# A fitted model's guesses for real and hypothetical materials (not calculations)

Compound  Symmetry  Functional  Remark  Predicted band gap [eV]
Al8In7IrSb16  Pnnm  ML-hybrid DFT (HSE06)  -  0.4
KScTeS  P-6m2  ML-hybrid DFT (HSE06)  -  1.4
HfCdSbN  P4/nmm  ML-hybrid DFT (HSE06)  -  0.2
C3O6N8  P2_12_12  ML-DD-r2SCANH  -  6.2
Ge15TeO32  C2  ML-hybrid DFT (HSE06)  -  2.9
Ta3Ga3Pb2K4O18  P-1  ML-hybrid DFT (HSE06)  -  3.3
Nd3NS3  Pnma  ML-GW (G0W0 from r2SCAN)  4f levels left out  2.3
SnSc2YN  P4/mmm  ML-hybrid DFT (HSE06)  -  0.0
BaCeBr5  C2/c  ML-hybrid DFT (HSE06)  -  4.2
SbOF3  Cmc2_1  ML-hybrid DFT (HSE06)  -  4.4
PdGe3O8  Pmmm  ML-hybrid DFT (HSE06)  -  2.5
Cs4SrCdTe4  I222  ML-hybrid DFT (HSE06)  -  2.9
AuAg2Ge2Si3P6  Cm  ML-hybrid DFT (HSE06)  -  0.6
MgNaSbTeSe2  Imm2  ML-hybrid DFT (HSE06)  -  0.9
In2ZnAlTi2N2  P3m1  ML-hybrid DFT (HSE06)  -  0.0
InCoBa2O5  Cmc2_1  ML-hybrid DFT (HSE06)  -  3.2
BaTiAs2O8  P-3  ML-hybrid DFT (HSE06)  -  4.5
NbTl2CsS4  I-42m  ML-hybrid DFT (HSE06)  -  3.0
K2CaCdAs2  Pmc21  ML-hybrid DFT (HSE06)  -  1.0
IrCu2AgO4  P-3m1  ML-hybrid DFT (HSE06)  -  1.0
N2H6O  Pc  ML-hybrid DFT (HSE06)  -  6.3
BaLiRb2Br5  Cmc2_1  ML-hybrid DFT (HSE06)  -  5.4
Mo2V6Ta  C2/m  ML-hybrid DFT (HSE06)  -  0.0
AgW2Te6  P-31m  ML-hybrid DFT (HSE06)  -  0.0
ThNa2K2Se4  C2/m  ML-hybrid DFT (HSE06)  -  3.0
Ta3ScBi6O18  P1  ML-hybrid DFT (HSE06)  -  4.0
NbTaSi2N2  P4/nmm  ML-hybrid DFT (HSE06)  -  0.0
C14H10N2NiO4S4  P-1  ML-hybrid DFT (HSE06)  -  1.7
Ca2SrO3  I4_122  ML-hybrid DFT (HSE06)  -  5.1
Gd12Ta3SbO28  C2/m  ML-hybrid DFT (HSE06)  -  4.9
Bi6Eu2Sr4K3Cs3  P222_1  ML-hybrid DFT (HSE06)  -  1.2
LaP2O2N3  P2_1/c  ML-hybrid DFT (HSE06)  -  5.1